Ta2Ba3O8 in R-3m, #166
functional: ML-r²SCAN
hole effective mass mp*: 3.9 m_0

ThKCsH6 in Pnma, #62
functional: ML-r²SCAN
hole effective mass mp*: 2.12 m_0

SrSm2PtSe5 in P-6
functional: ML-r²SCAN+rVV10
hole effective mass mp*: 1.31 m_0

WCaO4 in Pnna, #52
functional: ML-r²SCAN+rVV10, averaged at 300 K
average hole effective mass: 3.9 m_0

PtMgGeO4 in Imma, #74
functional: ML-r²SCAN
hole effective mass mp*: 1.22 m_0

Rb2SBr6 in F222, #22
functional: ML-r²SCAN+rVV10
hole effective mass mp*: 2.12 m_0

C9H16N2O7S in P21, #4
functional: ML-r²SCAN+rVV10
hole effective mass mp*: 12.8 m_0

PbTiAg2S4 in I-4, #82, carriers: holes
functional: ML-HSE06 with spin-orbit coupling where it matters, averaged at 300 K, over all directions
avg. mh* at the HSE06 level: 1.03 m_0

YLiFr2I6 in Fm-3m, #225
functional: ML-r²SCAN+rVV10
hole effective mass mp*: 1.11 m_0

GaAl3N4 in P3m1
functional: ML-r²SCAN+rVV10
hole effective mass mp*: 1.77 m_0

CoBaS2 in P21/m, #11
functional: ML-r²SCAN
hole effective mass mp*: 3.02 m_0

RbFrI2 in P4/mmm, #123
functional: ML-r²SCAN+rVV10
hole effective mass mp*: 1.76 m_0

Tl3CsTe2 in Immm, #71
functional: ML-r²SCAN+rVV10
hole effective mass mp*: 0.45 m_0

PtCuO2 in Cmme, #67
functional: ML-r²SCAN+U
hole effective mass mp*: 1.17 m_0

NbTa3Li4O12 in R3, #146
functional: ML-r²SCAN+rVV10
hole effective mass mp*: 3.9 m_0

Mo3GaLiK2O12 in P21, #4
functional: ML-r²SCAN
hole effective mass mp*: 23.4 m_0

U3Th7Y2K4N18 in F222, #22
functional: ML-r²SCAN
hole effective mass mp*: 8.1 m_0

C7H15BrN2O in P21, #4
functional: ML-r²SCAN+rVV10
hole effective mass mp*: 10.7 m_0

Be2Zn2Se3O in Pmn21, #31, carriers: holes
functional: ML-HSE06 with spin-orbit coupling where it matters, averaged at 300 K, over all directions
avg. mh* at the HSE06 level: 0.56 m_0

W2RhTlO8 in P-3m1, #164
functional: ML-r²SCAN
hole effective mass mp*: 3.17 m_0

C2H9InN2 in Cm, #8
functional: ML-r²SCAN+rVV10
hole effective mass mp*: 2.44 m_0

Cr2SrLi2Se5 in P21/m, #11
functional: ML-r²SCAN
hole effective mass mp*: 0.98 m_0

Ce3LiNa2S6 in C2/m, #12
functional: ML-r²SCAN
hole effective mass mp*: 48 m_0

Mo2LuNaO8 in Pbcn, #60
functional: ML-r²SCAN
hole effective mass mp*: 4.1 m_0

BaMgPH in P4/mmm
functional: ML-r²SCAN
hole effective mass mp*: 0.64 m_0

MgSiUO6 in P42nm
functional: ML-r²SCAN
hole effective mass mp*: 2.43 m_0

BiNbO4 in Cmc21
functional: ML-r²SCAN
hole effective mass mp*: 2.64 m_0

Tl2LiRbI4 in P2/m, #10
functional: ML-r²SCAN+rVV10
hole effective mass mp*: 0.92 m_0

SnCo2Y4Te8 in Cccm, #66
functional: ML-r²SCAN, without spin-orbit coupling, averaged at 300 K, over all directions
average hole effective mass: 0.79 m_0

Cu2LuLiH8 in I422, #97
functional: ML-r²SCAN
hole effective mass mp*: 0.69 m_0

HfSc3Na3S8 in R-3m, #166
functional: ML-r²SCAN+rVV10
hole effective mass mp*: 0.79 m_0

C12H14INO2 in P-4b2, #117
functional: ML-r²SCAN+rVV10
hole effective mass mp*: 7.7 m_0